Approximate values from a learned model for materials that may not exist (not calculations).

YMgZnGa in F-43m by ML-DFT-r2SCAN => interband ε2 (1 eV) 40
MgVB$_4$ in P6/mmm, no. 191 by ML-DFT-r2SCAN => interband ε2 (1 eV) 20
SrCo$_6$As$_4$ in Cm, no. 8 by ML-DFT-r2SCAN => interband ε2 (1 eV) 34
Y$_2$ThCo in Pnma, no. 62 by ML-DFT-r2SCAN => interband ε2 (1 eV) 41
MgGe$_4$Si$_3$ in P4/mmm, no. 123 by ML-DFT-r2SCAN => interband ε2 (1 eV) 8
ZrVAl$_2$ in P4/mmm, no. 123 by ML-DFT-r2SCAN => interband ε2 (1 eV) 36
HfMo$_2$Al in Cmcm, no. 63 by ML-DFT-r2SCAN => interband ε2 (1 eV) 39
HoTi$_4$S$_8$ in Pnma, no. 62 by ML-DFT-r2SCAN => interband ε2 (1 eV) 8
Ba$_3$PdAu in C2/m, no. 12 by ML-DFT-r2SCAN => interband ε2 (1 eV) 24
TiNiBe$_9$Si$_2$ in I4/mcm, no. 140 by ML-DFT-r2SCAN => interband ε2 (1 eV) 35
Sr$_2$MgSn$_3$ in P4/mmm, no. 123 by ML-DFT-r2SCAN => interband ε2 (1 eV) 19
MoRhPdPt in P4mm, no. 99 by ML-DFT-r2SCAN => interband ε2 (1 eV) 61
YPd8In3 in R3m by ML-DFT-r2SCAN => interband ε2 (1 eV) 38
Y$_3$Ni$_7$Si$_4$ in C2/m, no. 12 by ML-DFT-r2SCAN => interband ε2 (1 eV) 33
Gd$_2$TiAl$_2$Au in P4/mmm, no. 123 by ML-DFT-r2SCAN => interband ε2 (1 eV) 34
SrPt$_2$Ga in R-3m, no. 166 by ML-DFT-r2SCAN => interband ε2 (1 eV) 33
Y$_7$Au$_2$Te$_2$ in Imm2, no. 44 by ML-DFT-r2SCAN => interband ε2 (1 eV) 24
MgScCu$_2$Pd$_2$ in P-3m1, no. 164 by ML-DFT-r2SCAN => interband ε2 (1 eV) 25
Ir$_5$Ga$_2$Ge in Pbam, no. 55 by ML-DFT-r2SCAN => interband ε2 (1 eV) 37
Y3Cu4P2 in C2/m by ML-DFT-r2SCAN => interband ε2 (1 eV) 23
Ni$_7$SbP$_2$ in P-31m, no. 162 by ML-DFT-r2SCAN => interband ε2 (1 eV) 31
La$_2$Ru$_2$Ga$_2$C in C2/m, no. 12 by ML-DFT-r2SCAN => interband ε2 (1 eV) 25
Ca$_2$MgAu$_9$Zn$_2$ in C222, no. 21 by ML-DFT-r2SCAN => interband ε2 (1 eV) 37
Ti4Zn7 in Pmmm by ML-DFT-r2SCAN => interband ε2 (1 eV) 34